Surrogate-model predictions for real and hypothetical materials:

1. Ga1 O16 Zn3 Zr8 [No. 6]: ML-r2SCAN+U B_0 144 GPa
2. Ba1 Ga1 Gd1 Mg3 O7 [No. 186]: ML-DFT-r2SCAN B_0 122 GPa
3. Ba6 Ir1 Ni1 Rh2 [No. 146]: ML-DFT-r2SCAN B_0 25.4 GPa
4. Mo4Co8Ga3Zn [Pm-3m]: ML-DFT-r2SCAN B_0 221 GPa
5. Cd1 Cr1 La3 S7 [No. 173]: ML-DFT-r2SCAN B_0 59 GPa
6. Al1 Cr1 Fe2 O6 [No. 33]: ML-DFT-r2SCAN B_0 202 GPa
7. Ba2 Ge1 Se4 [No. 40]: ML-DFT-r2SCAN B_0 28.1 GPa
8. In2 Pb2 W5 [No. 187]: ML-DFT-r2SCAN B_0 79 GPa
9. Hf2 Ir1 Si2 [No. 71]: ML-r2SCAN+rVV10 B_0 198 GPa
10. B4 Ge1 O7 [No. 2]: ML-DFT-PBEsol B_0 21.2 GPa
11. C1 Cu2 [No. 11]: ML-DFT-r2SCAN B_0 157 GPa
12. Al1 La1 Pd4 [No. 139]: ML-DFT-r2SCAN B_0 126 GPa